# Properties predicted by machine learning for known or invented materials (not calculations)

- Zr2Pt2Ga3Al7 (space group I4mm), (001) surface: an ML model of the study of adsorption in HSE06+D4 (starting from r2SCAN's structures) adsorption energy of CH3 by HSE06+D4 0.20 eV
- Na0.5Ag0.5TaO3/SrTiO3 on KTaO3(001): an ML model of a dielectric-dependent hybrid + SOC (remark: this method failed a lab check) hole barrier from the first layer into the second 0.08 eV